Rough figures, taken from calculations and perturbed at random

* monoclinic HfO2 (P21/c), Sr at a site normally held by Hf and substitutional In on the Hf site on neighbouring sites: approximate HSE06 (remark: the host may rearrange around In_Hf–Sr_Hf(0); the host may rearrange around In_Hf–Sr_Hf(-1)) energy of the 0/-1 transition above the valence band top 0.55 eV
* zinc-blende GaP, nitrogen replacing a phosphorus atom: approximate HSE06 (remark: at or just beyond a band edge in HSE06) ε(0/-1) referenced to the valence band edge 2.76 eV
* wurtzite AlN, Ga on Al's site next to Li on Al's site: approximate HSE06 +1/0 ionization level above the VBM 0.43 eV
* wurtzite GaN, Al on Ga's site next to As on N's site: approximate HSE06 transition level above valence band (+1/0) 0.19 eV
* Si-I, nearest-neighbor pair of In in place of one Si atom and a B atom occupying a Si site: approximate HSE06 energy of the -1/-2 transition above the valence band top 0.67 eV
* HfSiO4 (I41/amd), Si at a site normally held by Hf paired with Si at a site normally held by Hf at nearest-neighbour distance: approximate HSE06 E(+2/+1) − E_VBM 0.53 eV
* fluorite CaF2, F_i interstitial beside a Na atom occupying a Ca site: approximate HSE06 thermodynamic charge transition level (+1/0) from the valence band 0.95 eV
* β-Ga2O3 (C2/m), first-neighbour pair formed by Be on the Ga sublattice and Zn on the Ga sublattice: approximate HSE06 ε(0/-1) − E_V 1.69 eV